At the ML-r²SCAN+rVV10 with HSE06 band edges level, monolayer antimonene on Ag(110) (remark: this method failed a lab check) shows an n-type Schottky barrier height of 0.60 eV.

According to ML-r²SCAN+rVV10 with HSE06 band edges, monolayer PtTe2 on Pt3Sn(111) (remark: this method failed a lab check) has an n-type Schottky barrier height of 0.86 eV.

At the ML-r²SCAN+rVV10 with HSE06 band edges level, ML BiOBr contacted by Al(110) (remark: this method failed a lab check) shows an n-type Schottky barrier height of -0.51 eV.

According to ML-r²SCAN+rVV10 with HSE06 band edges, ML WSe2 contacted by Fe(110) (remark: this method failed a lab check) has an n-type Schottky barrier height of 0.79 eV.

At the ML-r²SCAN+rVV10 with HSE06 band edges level, monolayer SnS2 on NbC(100) (remark: this method failed a lab check) shows an n-type Schottky barrier height of 0.14 eV.

According to ML-r²SCAN+rVV10 with HSE06 band edges, monolayer SnO on Au(111) (remark: this method failed a lab check) has an n-type Schottky barrier height of 1.49 eV.

According to ML-r²SCAN+rVV10 with HSE06 band edges, ML HfS2 contacted by PdBi2 (remark: this method failed a lab check) has an n-type Schottky barrier height of 0.24 eV.

At the ML-r²SCAN+rVV10 with HSE06 band edges level, ML TiS3 contacted by Ru(0001) (remark: this method failed a lab check) shows an n-type Schottky barrier height of 0.09 eV.